Compound, Symmetry, Case, Functional, Ionization potential [eV]
CdS(0 0 1) slab, "Cmmm, orthorhombic", from the bulk band edges, ML-DFT-HSE06, 5.98
Na2CdCl4(1 1 0) slab, "Pnma, orthorhombic", from the bulk band edges, ML-DFT-r2SCAN, 7.99
CaZr(PO4)2(0 1 -1) slab, "P-1, triclinic", from the bulk band edges, ML-DFT-r2SCAN, 8.14
CaMg2Sb2, P-3m1, "(0001) surface, from the bulk band edges", ML-r2SCAN+rVV10, 3.75